{"formula": "BiScO₃/YAl₀.₅Sc₀.₅O₃ on BaZrO₃(001)", "xc": "an ML model of a dielectric-dependent hybrid + spin-orbit coupling", "remark": "this method failed a lab check", "valence band step from YAl₀.₅Sc₀.₅O₃ to BiScO₃ [eV]": 0.65}
{"formula": "β-Al₀.₂₅Ga₁.₇₅O₃/β-Al₁.₂₅In₀.₂₅Ga₀.₅O₃ on β-Al₀.₇₅Ga₁.₂₅O₃(001)", "xc": "an ML model of a dielectric-dependent hybrid + spin-orbit coupling", "remark": "this method failed a lab check", "valence band step from β-Al₁.₂₅In₀.₂₅Ga₀.₅O₃ to β-Al₀.₂₅Ga₁.₇₅O₃ [eV]": 0.18}
{"formula": "SrZr₀.₂₅Ge₀.₇₅O₃/SrTiO₃ on KTaO₃(001)", "xc": "an ML model of a dielectric-dependent hybrid + spin-orbit coupling", "remark": "this method failed a lab check", "valence band step from SrTiO₃ to SrZr₀.₂₅Ge₀.₇₅O₃ [eV]": -0.24}
{"formula": "La₀.₅Bi₀.₅Al₀.₂₅Sc₀.₇₅O₃/BaZrO₃ on KTaO₃(001)", "xc": "an ML model of a dielectric-dependent hybrid + spin-orbit coupling", "remark": "this method failed a lab check", "valence band step from BaZrO₃ to La₀.₅Bi₀.₅Al₀.₂₅Sc₀.₇₅O₃ [eV]": 1.19}